Estimated by a model fitted to DFT

orthorhombic ScGe2 (021) with a tetragonal CoPt (101) overlayer by surrogate r2SCAN+rVV10 -> ideal work of separation 2.98 J m⁻²
orthorhombic WP2 (010) with a trigonal TiSe2 (0001) overlayer by surrogate r2SCAN+rVV10 -> ideal work of separation 0.32 J m⁻²
C2/m Hf2Te(001) on P63/mmc MnAs(10-10) by surrogate r2SCAN+rVV10 -> ideal work of separation 1.06 J m⁻²
Fm-3m LaBi(100) on Pm-3n Mo3Si(110) by surrogate r2SCAN+rVV10 -> ideal work of separation 2.19 J m⁻²
body-centered cubic K (110) with an orthorhombic AuSn4 (001) overlayer by surrogate r2SCAN+rVV10 -> ideal work of separation 1.05 J m⁻²
cubic V3Si (100) with a cubic V3Sb (100) overlayer by surrogate r2SCAN+rVV10 -> ideal work of separation 5.01 J m⁻²
Fm-3m Cu(111) on P63/mmc Ti2GaN(0001) by surrogate r2SCAN+rVV10 -> ideal work of separation 4.29 J m⁻²
orthorhombic BiTi8O7 (010) with an ε-Ni3N (0001) overlayer by surrogate r2SCAN+rVV10 -> ideal work of separation 3.04 J m⁻²
cubic LaPt2 (111) with a hexagonal Be (10-11) overlayer by surrogate r2SCAN+rVV10 -> ideal work of separation 2.91 J m⁻²
cubic LaN (100) with an orthorhombic YCuS2 (100) overlayer by surrogate r2SCAN+rVV10 -> ideal work of separation 0.7 J m⁻²
P63/mmc Cd(10-10) on I-42d ZnCN2(100) by surrogate r2SCAN+rVV10 (remark: this method failed a lab check: work of separation) -> ideal work of separation 0.4 J m⁻²
tetragonal BaNb4O6 (100) with a cubic SrTl (110) overlayer by surrogate r2SCAN+rVV10 -> ideal work of separation 1.84 J m⁻²
Fm-3m LaTe(100) on P21/m Ta2Se3(10-1) by surrogate r2SCAN+rVV10 -> ideal work of separation 1.01 J m⁻²
monoclinic Ba2ZnO3 (001) with a full-Heusler Co2MnSn (110) overlayer by surrogate r2SCAN+rVV10 (remark: this method failed a lab check: work of separation) -> ideal work of separation 1.31 J m⁻²
Pmn21 Cu2ZnSiS4(010) on P63mc GaN(10-10) by surrogate r2SCAN+rVV10 -> ideal work of separation 0.73 J m⁻²
Pm-3m ScAl3(100) on P6/mmm NdGa2(10-12) by surrogate r2SCAN+rVV10 -> ideal work of separation 2.35 J m⁻²